Surrogate-model predictions:

[ML-r2SCAN+rVV10] Sc(0001) on TaC(110) (rock salt structure) (remark: this method failed a lab check): interfacial work of separation = 5.0 J m⁻²
[ML-r2SCAN+rVV10] rock salt-type MgO(110)/Rh(111) interface (remark: this method failed a lab check): interfacial work of separation = 2.1 J m⁻²
[ML-r2SCAN+rVV10] TaN-terminated TaN(0001) (ε-TaN type)/Al₃Sc(111) interface (remark: this method failed a lab check): interfacial work of separation = 2.7 J m⁻²
[ML-r2SCAN+rVV10] anti-CdI2-type Ta₂C(011̄2)/Al(001) interface (remark: this method failed a lab check): interfacial work of separation = 3.4 J m⁻²
[ML-r2SCAN+rVV10] S-terminated 211 MAX-type Ti₂SC(0001)/La(111) interface (remark: this method failed a lab check): interfacial work of separation = 3.0 J m⁻²
[ML-r2SCAN+rVV10] Sr-terminated orthorhombic perovskite-type SrZrO₃(101)/Sb(0001) interface (remark: this method failed a lab check): interfacial work of separation = 0.4 J m⁻²
[ML-r2SCAN+rVV10] caesium chloride-type RuSi(110)/K(110) interface (remark: this method failed a lab check): interfacial work of separation = 1.2 J m⁻²
[ML-r2SCAN+rVV10] Re-terminated rhenium diboride-type ReB₂(0001)/Ba(110) interface (remark: this method failed a lab check): interfacial work of separation = 1.9 J m⁻²
[ML-r2SCAN+rVV10] La(111) on TiAl-ended Ti3AlC(001) (antiperovskite structure) (remark: this method failed a lab check): interfacial work of separation = 2.2 J m⁻²
[ML-r2SCAN+rVV10] zircon-type ZrSiO₄(100)/Na(110) interface (remark: this method failed a lab check): interfacial work of separation = 0.7 J m⁻²
[ML-r2SCAN+rVV10] rutile-type SnO₂(110)/CuZn(110) interface (remark: this method failed a lab check): interfacial work of separation = 1.5 J m⁻²
[ML-r2SCAN+rVV10] M′-fergusonite-type YTaO₄(1̄11)/Ga(010) interface (remark: this method failed a lab check): interfacial work of separation = 0.7 J m⁻²
[ML-r2SCAN+rVV10] Hf-terminated orthorhombic perovskite-type SrHfO₃(101)/Bi(0001) interface (remark: this method failed a lab check): interfacial work of separation = 0.5 J m⁻²
[ML-r2SCAN+rVV10] Ti-terminated tetragonal perovskite-type PbTiO₃(100)/La(111) interface (remark: this method failed a lab check): interfacial work of separation = 2.5 J m⁻²
[ML-r2SCAN+rVV10] Ta-terminated CuAl2-type Ta₂B(001)/Al(111) interface (remark: this method failed a lab check): interfacial work of separation = 3.8 J m⁻²
[ML-r2SCAN+rVV10] Re-terminated rhenium diboride-type ReB₂(0001)/Mo(110) interface (remark: this method failed a lab check): interfacial work of separation = 5.7 J m⁻²
[ML-r2SCAN+rVV10] tungsten carbide-type MoC(101̄0)/TiAl(101) interface (remark: this method failed a lab check): interfacial work of separation = 5.0 J m⁻²
[ML-r2SCAN+rVV10] Cu(001) on Bi2O3(−101) (bismite structure) (remark: this method failed a lab check): interfacial work of separation = 0.9 J m⁻²
[ML-r2SCAN+rVV10] zircon-type YVO₄(100)/Cr(110) interface (remark: this method failed a lab check): interfacial work of separation = 1.5 J m⁻²
[ML-r2SCAN+rVV10] Zr-terminated 211 MAX-type Zr₂SnC(0001)/Zn(0001) interface (remark: this method failed a lab check): interfacial work of separation = 3.3 J m⁻²
[ML-r2SCAN+rVV10] anti-CdI2-type Ta₂C(0001)/Ni(111) interface (remark: this method failed a lab check): interfacial work of separation = 5.6 J m⁻²
[ML-r2SCAN+rVV10] δ-MoN-type MoN(101̄0)/Sb(0001) interface (remark: this method failed a lab check): interfacial work of separation = 0.6 J m⁻²
[ML-r2SCAN+rVV10] anti-anatase-type Mo₂N(101)/Ni(001) interface (remark: this method failed a lab check): interfacial work of separation = 4.0 J m⁻²
[ML-r2SCAN+rVV10] anti-anatase-type Mo₂N(100)/Pb(111) interface (remark: this method failed a lab check): interfacial work of separation = 1.8 J m⁻²
[ML-r2SCAN+rVV10] calcite-type CaCO₃(101̄4)/Nb(110) interface (remark: this method failed a lab check): interfacial work of separation = 0.9 J m⁻²
[ML-r2SCAN+rVV10] wolframite-type MgWO₄(1̄11)/Ag(111) interface (remark: this method failed a lab check): interfacial work of separation = 0.6 J m⁻²
[ML-r2SCAN+rVV10] wurtzite-type AlN(112̄0)/Cr(110) interface (remark: this method failed a lab check): interfacial work of separation = 2.6 J m⁻²
[ML-r2SCAN+rVV10] B-type pentoxide-type Ta₂O₅(111)/Mg(0001) interface (remark: this method failed a lab check): interfacial work of separation = 1.0 J m⁻²
[ML-r2SCAN+rVV10] In₂O₃(110) (bixbyite type)/Na(110) interface (remark: this method failed a lab check): interfacial work of separation = 1.6 J m⁻²
[ML-r2SCAN+rVV10] rutile-type IrO₂(100)/Mo(110) interface (remark: this method failed a lab check): interfacial work of separation = 4.8 J m⁻²
[ML-r2SCAN+rVV10] β-YF3-type YF₃(010)/Sc(0001) interface (remark: this method failed a lab check): interfacial work of separation = 0.9 J m⁻²
[ML-r2SCAN+rVV10] Nb-terminated 211 MAX-type Nb₂AlC(0001)/Ta(110) interface (remark: this method failed a lab check): interfacial work of separation = 5.2 J m⁻²